* Ga1 O6 Se1 Y1 (space group P-31c, No. 163), V_{O}^0: ML-r2SCAN change of the net moment by a vacancy 0.002 μB
* La1 O5 Ti2 (space group Pmmn, No. 59), V_{O}^0: ML-r2SCAN change of the net moment by a vacancy 0.020 μB
* Ga3 Rb1 Sb2 Te2 (space group P-4m2, No. 115), V_{Te}^0: ML-r²SCAN+rVV10 change of the net moment by a vacancy 0.000 μB
* Al2 Pd5 (space group Pnma, No. 62), V_{Al}^0: ML-r2SCAN change of the net moment by a vacancy 0.000 μB
* Cu1 Hf1 Te1 (space group Pnma, No. 62), V_{Cu}^0: ML-r2SCAN change of the net moment by a vacancy -0.004 μB
* B6 Rh1 Zr2 (space group Pbam, No. 55), V_{Rh}^0: ML-r2SCAN change of the net moment by a vacancy 0.001 μB
* Cd3 Nd2 O6 (space group P-1, No. 2), V_{O}^0: ML-r2SCAN (remark: 4f moments left out) change of the net moment by a vacancy 0.000 μB
* Bi3 Sb1 Sn2 (space group C2/c, No. 15), V_{Sn}^0: ML-r²SCAN+rVV10 change of the net moment by a vacancy 0.005 μB
* Fe1 H4 Sr2 (space group Pnma, No. 62), V_{Sr}^0: ML-r²SCAN+rVV10 change of the net moment by a vacancy 0.289 μB
* Ag1 Cd1 Cu1 S4 Si1 (space group I-4, No. 82), V_{S}^0: ML-r2SCAN change of the net moment by a vacancy 0.001 μB
* Be1 Se2 W1 (space group P-6m2, No. 187), V_{Se}^0: ML-r²SCAN+rVV10 change of the net moment by a vacancy 0.006 μB
* CaAc2Si2 (space group I4/mmm), neutral Ca vacancy: ML-r2SCAN change of the net moment by a vacancy -0.005 μB